Estimates, from a fitted model

# ML-estimated formation enthalpy per atom [eV per atom]; ML-estimated atomic volume Ω [Å³]; ML-estimated incompressibility [gigapascals]; ML-estimated Debye temperature [K]; ML-estimated polycrystalline Young's modulus [gigapascals]
Ru3Ge | -0.09 13.72 262 400 277
Bi2Ag12As8Se21 | -0.17 23.4 46.4 180 40.2
RbF2 [I4/mmm] | -1.97 19.32 22.1 180 20.8
BaPbSe3 | -1.09 30.8 34.1 170 40.5
ZrRb2Cl4F2 | -2.71 25.9 16.5 190 25.2
CeSi3 | -0.54 18.33 93 410 150
Ag2Dy3Sr2P5 | -1.24 23.1 65 290 106
Ni2KGa | -0.15 21.0 42.0 240 57